{"formula": "SrTeMoO7", "sg": "P21/c", "case": "temperature: 300", "xc": "ML-DFT (r2SCAN)", "mean lattice thermal conductivity with one isotope of each element at 300 K by the Boltzmann equation in r2SCAN [W/(m K)]": 1.5}
{"formula": "Pb12O17", "sg": "P-1", "xc": "ML-DFT (r2SCAN)", "mean lattice thermal conductivity with one isotope of each element at 300 K by the Boltzmann equation in r2SCAN [W/(m K)]": 1.0}
{"formula": "Rb6W2O9", "sg": "I4/m", "xc": "ML-DFT (r2SCAN)", "mean lattice thermal conductivity with one isotope of each element at 300 K by the Boltzmann equation in r2SCAN [W/(m K)]": 0.5}
{"formula": "RhSbSe4", "sg": "P-1", "case": "temperature: 300", "xc": "ML-r2SCAN+rVV10", "mean lattice thermal conductivity with one isotope of each element at 300 K by the Boltzmann equation in r2SCAN [W/(m K)]": 4}
{"formula": "PO(OH)", "sg": "Cmc21", "case": "at 300 K", "xc": "ML-r2SCAN+U+rVV10", "isotopically pure lattice thermal conductivity [W/(m K)]": 4}
{"formula": "LaInTe2", "sg": "R3m", "xc": "ML-DFT (r2SCAN)", "mean lattice thermal conductivity with one isotope of each element at 300 K by the Boltzmann equation in r2SCAN [W/(m K)]": 0.9}
{"formula": "FrAg2CuSe2", "sg": "C2/m", "xc": "ML-r2SCAN+rVV10", "mean lattice thermal conductivity with one isotope of each element at 300 K by the Boltzmann equation in r2SCAN [W/(m K)]": 0.5}
{"formula": "Sr3Sc2P4", "sg": "Pnnm", "case": "at 300 K", "xc": "ML-r2SCAN+rVV10", "isotopically pure lattice thermal conductivity [W/(m K)]": 2.9}
{"formula": "UW3N8O32", "sg": "P2", "case": "at 300 K", "xc": "ML-r2SCAN+rVV10", "isotopically pure lattice thermal conductivity [W/(m K)]": 0.8}
{"formula": "Rb4In2Te5", "sg": "P-1", "xc": "ML-DFT (r2SCAN)", "mean lattice thermal conductivity with one isotope of each element at 300 K by the Boltzmann equation in r2SCAN [W/(m K)]": 0.29}
{"formula": "KNa4Ca4V4O16F", "sg": "I-4", "case": "at 300 K", "xc": "ML-DFT (r2SCAN)", "isotopically pure lattice thermal conductivity [W/(m K)]": 1.4}
{"formula": "Zn4SiGe3Te4O24", "sg": "P4/nmm", "xc": "ML-DFT (r2SCAN)", "mean lattice thermal conductivity with one isotope of each element at 300 K by the Boltzmann equation in r2SCAN [W/(m K)]": 8}
{"formula": "Ca23MgHf4O32", "sg": "Cmmm", "case": "temperature: 300", "xc": "ML-DFT (r2SCAN)", "mean lattice thermal conductivity with one isotope of each element at 300 K by the Boltzmann equation in r2SCAN [W/(m K)]": 7}
{"formula": "ZnSrTe2", "sg": "R3m", "case": "temperature: 300", "xc": "ML-r2SCAN+rVV10", "mean lattice thermal conductivity with one isotope of each element at 300 K by the Boltzmann equation in r2SCAN [W/(m K)]": 2.1}
{"formula": "AlO(NO3)", "sg": "P63", "xc": "ML-r2SCAN+rVV10", "mean lattice thermal conductivity with one isotope of each element at 300 K by the Boltzmann equation in r2SCAN [W/(m K)]": 2.0}
{"formula": "AgGeAsO5", "sg": "C2/c", "case": "at 300 K", "xc": "ML-DFT (r2SCAN)", "isotopically pure lattice thermal conductivity [W/(m K)]": 4}
{"formula": "In2CS", "sg": "I-42d", "xc": "ML-DFT (r2SCAN)", "mean lattice thermal conductivity with one isotope of each element at 300 K by the Boltzmann equation in r2SCAN [W/(m K)]": 18}
{"formula": "Ga2Al3B3O12", "sg": "P21/c", "case": "at 300 K", "xc": "ML-DFT (r2SCAN)", "isotopically pure lattice thermal conductivity [W/(m K)]": 14}
{"formula": "TlBC4N4", "sg": "I41/a", "xc": "ML-DFT (r2SCAN)", "mean lattice thermal conductivity with one isotope of each element at 300 K by the Boltzmann equation in r2SCAN [W/(m K)]": 0.8}
{"formula": "Cd6SnSe4S4", "sg": "P21/c", "xc": "ML-r2SCAN+rVV10", "mean lattice thermal conductivity with one isotope of each element at 300 K by the Boltzmann equation in r2SCAN [W/(m K)]": 1.8}
{"formula": "CdMn5Se6", "sg": "C2/m", "case": "at 300 K", "xc": "ML-DFT (r2SCAN)", "isotopically pure lattice thermal conductivity [W/(m K)]": 2.1}
{"formula": "TiV3O8", "sg": "P1", "case": "at 300 K", "xc": "ML-r2SCAN+U", "isotopically pure lattice thermal conductivity [W/(m K)]": 8}
{"formula": "Zn4TeS3", "sg": "P-1", "xc": "ML-r2SCAN+rVV10", "mean lattice thermal conductivity with one isotope of each element at 300 K by the Boltzmann equation in r2SCAN [W/(m K)]": 10}
{"formula": "ScGeSe3", "sg": "R-3", "xc": "ML-DFT (r2SCAN)", "mean lattice thermal conductivity with one isotope of each element at 300 K by the Boltzmann equation in r2SCAN [W/(m K)]": 6}
{"formula": "KBeAlAs2", "sg": "P21/c", "xc": "ML-DFT (r2SCAN)", "mean lattice thermal conductivity with one isotope of each element at 300 K by the Boltzmann equation in r2SCAN [W/(m K)]": 5}
{"formula": "Ac(BH4)3", "sg": "Fm-3c", "case": "at 300 K", "xc": "ML-DFT (r2SCAN)", "isotopically pure lattice thermal conductivity [W/(m K)]": 3.0}
{"formula": "Sr3Si2O7", "sg": "P21/c", "case": "at 300 K", "xc": "ML-DFT (r2SCAN)", "isotopically pure lattice thermal conductivity [W/(m K)]": 1.4}
{"formula": "MnCaTi2Ge2O10", "sg": "P21", "xc": "ML-DFT (r2SCAN)", "mean lattice thermal conductivity with one isotope of each element at 300 K by the Boltzmann equation in r2SCAN [W/(m K)]": 4}
{"formula": "Cs4CuGaTe4", "sg": "P-1", "case": "temperature: 300", "xc": "ML-r2SCAN+rVV10", "mean lattice thermal conductivity with one isotope of each element at 300 K by the Boltzmann equation in r2SCAN [W/(m K)]": 0.27}
{"formula": "PbYO(BO3)", "sg": "Pnma", "case": "at 300 K", "xc": "ML-DFT (r2SCAN)", "isotopically pure lattice thermal conductivity [W/(m K)]": 2.5}
{"formula": "Ba3Fe2MoO9", "sg": "P-3m1", "case": "at 300 K", "xc": "ML-r2SCAN+U", "isotopically pure lattice thermal conductivity [W/(m K)]": 4}
{"formula": "Sr2Al2O5", "sg": "Pnma", "case": "at 300 K", "xc": "ML-r2SCAN+U", "isotopically pure lattice thermal conductivity [W/(m K)]": 4}